Surrogate-model predictions for known or invented materials (not calculations)

When Hf₃O₃N₂ (P4₂/mnm, tetragonal) is calculated with ML-HSE, the optical dielectric constant is 4.68.